Estimates from a network trained on simulations for possibly hypothetical materials (not calculations).

Compound, Theory, Remark, Result
"GaSb–In0.1875Al0.25Ga0.5625As heterointerface, strained to Hg0.25Mg0.75Se (110)", ML-HSE06+SOC, this method failed a lab check, VBM of GaSb relative to In0.1875Al0.25Ga0.5625As 0.77 eV
InAs0.9375Sb0.0625/Al0.375Ga0.625Sb on GaSb(001), ML-HSE06+SOC, this method failed a lab check, VBM of InAs0.9375Sb0.0625 relative to Al0.375Ga0.625Sb -0.36 eV
"In0.125Ga0.875As0.5P0.5–InxAl1−xAs (x = 0.8125) heterointerface, strained to In0.375Al0.625As (001)", ML-HSE06+SOC, this method failed a lab check, VBM of In0.125Ga0.875As0.5P0.5 relative to In0.8125Al0.1875As -0.06 eV
"InxGa1−xAs (x = 0.8125)–In0.9375Ga0.0625As0.5625P0.4375 heterointerface, strained to Zn0.25Cd0.75Se (001)", ML-HSE06+SOC, this method failed a lab check, VBM of In0.8125Ga0.1875As relative to In0.9375Ga0.0625As0.5625P0.4375 0.18 eV
"In0.125Ga0.875As0.25P0.75–AlAs1−xPx (x = 0.875) heterointerface, strained to AlSb (110)", ML-HSE06+SOC, this method failed a lab check, VBM of In0.125Ga0.875As0.25P0.75 relative to AlAs0.125P0.875 0.46 eV
"InxAl1−xP (x = 0.6875)–InxGa1−xAs (x = 0.375) heterointerface, strained to InP (001)", ML-HSE06+SOC, this method failed a lab check, VBM of In0.6875Al0.3125P relative to In0.375Ga0.625As -0.53 eV
"AlxGa1−xAs (x = 0.6875)–Si1−xSnx (x = 0.09375) heterointerface, strained to GaAs (001)", ML-HSE06+SOC, this method failed a lab check, VBM of Al0.6875Ga0.3125As relative to Si0.90625Sn0.09375 -0.42 eV
"Si0.4375Ge0.4375Sn0.125–Si heterointerface, strained to Si0.9375Sn0.0625 (001)", ML-HSE06+SOC, this method failed a lab check, VBM of Si0.4375Ge0.4375Sn0.125 relative to Si 0.73 eV
"Al0.5Ga0.5As0.875Sb0.125–GaAs1−xPx (x = 0.0625) heterointerface, strained to GaAs (001)", ML-HSE06+SOC, this method failed a lab check, VBM of Al0.5Ga0.5As0.875Sb0.125 relative to GaAs0.9375P0.0625 -0.01 eV
"Ge1−xSnx (x = 0.0625)–Si1−xGex (x = 0.40625) heterointerface, strained to InP (001)", ML-HSE06+SOC, this method failed a lab check, VBM of Ge0.9375Sn0.0625 relative to Si0.59375Ge0.40625 0.33 eV
"In0.375Ga0.625As0.5Sb0.5–HgxMg1−xSe (x = 0.3125) heterointerface, strained to ZnTe (001)", ML-HSE06+SOC, this method failed a lab check, VBM of In0.375Ga0.625As0.5Sb0.5 relative to Hg0.3125Mg0.6875Se 1.40 eV
"AlxGa1−xAs (x = 0.375)–AlxGa1−xP (x = 0.125) heterointerface, strained to GaAs (001)", ML-HSE06+SOC, this method failed a lab check, VBM of Al0.375Ga0.625As relative to Al0.125Ga0.875P 0.15 eV